Predictions of a model fitted to DFT for possibly hypothetical materials (not simulated directly).

With ML-DFT (r2SCAN), we obtain for ThCaN2 (space group No. 123) (T = 300 K) a volumetric specific heat at constant volume of 2.2 MJ/(m³ K). With ML-DFT (r2SCAN), we obtain for Li16Nb2SN8 (space group No. 148) (T = 300 K) a volumetric specific heat at constant volume of 2.9 MJ/(m³ K). Calculations on K2Y2TiSnO8 (space group No. 62) (T = 300 K) with ML-DFT (r2SCAN) yield a volumetric specific heat at constant volume of 2.3 MJ/(m³ K). Calculations on ScMoN3 (space group No. 11) (T = 300 K) with ML-DFT (r2SCAN) yield a volumetric specific heat at constant volume of 2.2 MJ/(m³ K). Calculations on SrCaTi2S6 (space group No. 26) (T = 300 K) with ML-DFT (r2SCAN) yield a volumetric specific heat at constant volume of 1.8 MJ/(m³ K). Calculations on B5As3S3 (space group No. 25) (T = 300 K) with ML-DFT (r2SCAN) yield a volumetric specific heat at constant volume of 2.0 MJ/(m³ K). Calculations on cubic thorium dioxide (T = 300 K) with ML-DFT (r2SCAN) yield a volumetric specific heat at constant volume of 2.4 MJ/(m³ K). Calculations on ZnCl2 (zinc chloride) (space group No. 71) (T = 300 K) with ML-r2SCAN+rVV10 yield a volumetric specific heat at constant volume of 1.6 MJ/(m³ K).